According to ML-LDA, hexagonal Mo<sub>5</sub>P<sub>6</sub> (space group P-62m) has a shear modulus of 128 GPa.

At the ML-r²SCAN level, Lu2NiSbPd2 (space group P4/mmm) shows a shear modulus of 39.4 GPa.

At the ML-r2SCAN+U level, cubic TiRb<sub>5</sub>SeF<sub>12</sub> (space group Pm-3m) shows a shear modulus of 10.7 GPa.

At the ML-r²SCAN level, orthorhombic hafnium germanate (space group Cmcm) shows a shear modulus of 62 GPa.

According to ML-r²SCAN, monoclinic ordered Co<sub>2</sub>SnSb<sub>0.5</sub>As<sub>2.5</sub> (space group Cm) has a shear modulus of 70 GPa.

At the ML-r2SCAN+rVV10 level, monoclinic SnHgNa<sub>2</sub>SeTe<sub>3</sub> (space group Cm) shows a shear modulus of 7.7 GPa.

According to ML-r²SCAN, monoclinic TiHf<sub>7</sub>ScN<sub>11</sub> (space group Cm) has a shear modulus of 132 GPa.

According to ML-r²SCAN, tetragonal CuMgSi (space group P4/nmm) has a shear modulus of 44.5 GPa.

According to ML-r2SCAN+rVV10, orthorhombic AlLaCaS<sub>4</sub> (space group Ama2) has a shear modulus of 28.6 GPa.

According to ML-r²SCAN, monoclinic SnMgLu<sub>2</sub>O<sub>6</sub> (space group P2<sub>1</sub>/c) has a shear modulus of 86 GPa.

At the ML-r²SCAN level, tetragonal RhNiNb<sub>2</sub> (space group P4/mmm) shows a shear modulus of 68 GPa.

At the ML-r2SCAN+rVV10 level, Ba3Na4PbS6 (space group Cc) shows a shear modulus of 21.5 GPa.